These calculated values have been blurred a little, so none is exact.

Here the complex binding energy (neutral pair from neutral constituents, energy cost of separating the pair) for Ca on Hf's site next to S on O's site in monoclinic HfO2 (P21/c) (remark: the host may rearrange around Ca_Hf(0)) is given by approximate HSE06 as about 3.25 eV.
In the case of the Ga–Si complex (GaAs–SiAs) in GaAs, the complex binding energy (Ga_As[+] + Si_As[-] ⇌ (Ga_As-Si_As)[0], energy cost of separating the pair) from approximate HSE06 is about 0.60 eV.
Estimated upper bound for the barrier height of long-range 3-D migration for interstitial Au diffusion in polar orthorhombic HfO2 (charge state +3) (approximate r2SCAN): 2.93 eV.
What does approximate HSE06 give for the complex binding energy (neutral pair from neutral constituents, energy cost of separating the pair) of the C–Mg complex (CO–MgHf) in monoclinic HfO2 (P21/c)? about 5.29 eV.
What does approximate HSE06 give for the metastable trap depth Ec − Et (-/0) of the F–La complex (FO–LaAl) in corundum (Al2O3)? about 1.60 eV.
Entry for Be in place of Al, Ga or In at the interface of In0.5Al0.5P on In0.5Ga0.5P(001) (1.55×10¹⁴ per cm²): approximate r2SCAN energy with respect to the principal interfacial site when replacing Ga in the eighth atomic plane of In0.5Ga0.5P = -0.02 eV.
The entry for the C–Ge complex (CO–GeGa) in beta-Ga2O3 (C2/m) records the approximate HSE06 complex binding energy (neutral pair from neutral constituents, energy cost of separating the pair) as 1.3 eV.
Evaluating the valence band step from In0.5Ga0.5As to InAs0.625P0.375 for the junction between InAs1−xPx (x = 0.375) and InxGa1−xAs (x = 0.5) on InP(001) with approximate HSE06+SOC gives 0.2 eV.
This section concerns osmium(0001)/lead tungstate (101) (remark: this method failed a lab check: a work of adhesion's change between two substrates), whose ideal work of separation (W_sep) in approximate r²SCAN+rVV10 is 0.6 J m-2.
Turning to the junction between InxAl1−xP (x = 0.4375) and ZnxMg1−xSe (x = 0.8125) on Zn0.8125Mg0.1875Se(110) (remark: this method failed a lab check: barrier for electrons), the approximate HSE06+SOC conduction band step from In0.4375Al0.5625P to Zn0.8125Mg0.1875Se amounts to -0.2 eV.
When the Al–Al complex (AlSc–AlSc) in cubic Sc2O3 is treated with approximate PBE0, the complex binding energy (Al_Sc[0] + Al_Sc[0] ⇌ (Al_Sc-Al_Sc)[0], energy cost of separating the pair) is about 0.0 eV.
The table lists the approximate r2SCAN trap level Et − Ev (+/2+) for the S–Cu complex (S_O–Cu_i) in alpha-quartz SiO2 (remark: S_O–Cu_i(+2) is lower with its parts further apart) as about 0.44 eV.
When the Ge–Li complex (GeAl–LiAl) in AlN is treated with approximate r2SCAN, the trap level Et − Ev (0/+) is about 0.13 eV.
The highest TS energy among impurity hops obtained with approximate HSE06 for migration of the N_O–V_O pair in zircon-type ZrSiO4 (charge state -1) (remark: At the highest saddle the closed shell isn't the lowest electronic state) is about 3.95 eV.
The trap level Et − Ev (0/+) for the Si–Si complex (SiGa–SiGa) in GaP, according to approximate r2SCAN, is 1.72 eV.
Note on the B–vacancy complex (BSi–VSi) in 3C-SiC (F-43m) (remark: B_Si–v_Si(+1) can rearrange into a lower defect; B_Si–v_Si(0) can rearrange into a lower defect; B_Si–v_Si can rearrange into a lower defect; at or just beyond a band edge in HSE06): trap level Et − Ev (0/+) with approximate r2SCAN is 0.16 eV.
